{"compound": "Ra₃ZnTe₄", "space_group": "Pnma, #62", "method": "ML-r2SCAN+rVV10", "mean electron mass [electron masses]": 0.50}
{"compound": "Cd₂VBr₆", "space_group": "C2/m, #12", "method": "ML-r2SCAN+U+rVV10", "mean electron mass [electron masses]": 0.40}
{"compound": "AcO₂", "space_group": "P2₁/c, #14", "method": "ML-r2SCAN meta-GGA", "mean electron mass [electron masses]": 0.95}
{"compound": "C₆H₈CoN₈O₂U₂", "space_group": "C2/c, #15", "method": "ML-r2SCAN+rVV10", "mean electron mass [electron masses]": 23.5}
{"compound": "Ba3PbF8", "space_group": "I4/mmm", "method": "ML-r2SCAN meta-GGA", "mean electron mass [electron masses]": 1.14}
{"compound": "K₄Ba₈SbAs₃O₄", "space_group": "P1̄, #2", "method": "ML-r2SCAN+rVV10", "mean electron mass [electron masses]": 0.51}
{"compound": "Pd₆Ga₂S₉", "space_group": "F222, #22", "method": "ML-r2SCAN meta-GGA", "mean electron mass [electron masses]": 0.72}
{"compound": "FrBrO₃", "space_group": "R3m, #160", "method": "ML-r2SCAN meta-GGA", "mean electron mass [electron masses]": 0.95}
{"compound": "PbTl2I2Br2", "space_group": "C2/m", "method": "ML-r2SCAN+rVV10", "mean electron mass [electron masses]": 0.43}
{"compound": "Cs4Mn6ZnNCl15", "space_group": "P-1", "method": "ML-r2SCAN+rVV10", "mean electron mass [electron masses]": 3.7}
{"compound": "ScHfPt₂SnBi", "space_group": "P4̄m2, #115", "method": "ML-r2SCAN meta-GGA", "mean electron mass [electron masses]": 0.60}
{"compound": "KFeBr4", "space_group": "P21/c", "method": "ML-r2SCAN+U+rVV10", "mean electron mass [electron masses]": 37}
{"compound": "Sr₅TaSeF₁₃", "space_group": "C2, #5", "method": "ML-r2SCAN meta-GGA", "mean electron mass [electron masses]": 17.1}
{"compound": "HgRuBr4F2", "space_group": "P-1", "method": "ML-r2SCAN+rVV10", "mean electron mass [electron masses]": 13.0}
{"compound": "SiN2O7", "space_group": "Pc", "method": "ML-r2SCAN+rVV10", "mean electron mass [electron masses]": 8.8}
{"compound": "sodium hexafluorophosphate", "space_group": "Fm3̄m, #225", "method": "ML-r2SCAN meta-GGA", "mean electron mass [electron masses]": 0.70}
{"compound": "SrPbOSe", "space_group": "P4/nmm", "method": "ML-r2SCAN meta-GGA", "mean electron mass [electron masses]": 0.29}
{"compound": "Mg₃Ti₃Cu₃O₇F₇", "space_group": "Cc, #9", "method": "ML-r2SCAN meta-GGA", "mean electron mass [electron masses]": 5.5}
{"compound": "Sr3MgGa6P8", "space_group": "C222", "method": "ML-r2SCAN+rVV10", "mean electron mass [electron masses]": 0.35}
{"compound": "YTlB2H2W2O12", "space_group": "C2/c", "method": "ML-r2SCAN meta-GGA", "mean electron mass [electron masses]": 3.7}
{"compound": "CaMgPdH4", "space_group": "P213", "method": "ML-r2SCAN meta-GGA", "mean electron mass [electron masses]": 1.34}
{"compound": "DyClF₂", "space_group": "Cmcm, #63", "method": "ML-r2SCAN meta-GGA", "mean electron mass [electron masses]": 1.21}
{"compound": "C₁₂H₁₅N₃S", "space_group": "P1̄, #2", "method": "ML-r2SCAN+rVV10", "mean electron mass [electron masses]": 5.2}
{"compound": "Li₅AsS₄BrCl", "space_group": "Cm, #8", "method": "ML-r2SCAN+rVV10", "mean electron mass [electron masses]": 0.78}
{"compound": "La2P2Te6", "space_group": "P21/c", "method": "ML-r2SCAN+rVV10", "mean electron mass [electron masses]": 0.87}
{"compound": "Ba₄VZn₈P₇S₄O₂₈", "space_group": "P1̄, #2", "method": "ML-r2SCAN meta-GGA", "mean electron mass [electron masses]": 32}
{"compound": "Cs2GeF6", "space_group": "Fm-3m", "method": "ML-r2SCAN meta-GGA", "mean electron mass [electron masses]": 0.60}
{"compound": "AcTa7O19", "space_group": "P-6c2", "method": "ML-r2SCAN meta-GGA", "mean electron mass [electron masses]": 2.66}
{"compound": "LaCu₃S₃", "space_group": "R3̄, #148", "method": "ML-r2SCAN meta-GGA", "mean electron mass [electron masses]": 1.01}
{"compound": "Cs₂MnTe₂", "space_group": "Ibam, #72", "method": "ML-r2SCAN+rVV10", "mean electron mass [electron masses]": 1.68}
{"compound": "C₁₆H₆O₈Ca₂", "space_group": "C2/m, #12", "method": "ML-r2SCAN+rVV10", "mean electron mass [electron masses]": 4.0}
{"compound": "NaLi₅S₃", "space_group": "Imm2, #44", "method": "ML-r2SCAN+rVV10", "mean electron mass [electron masses]": 0.51}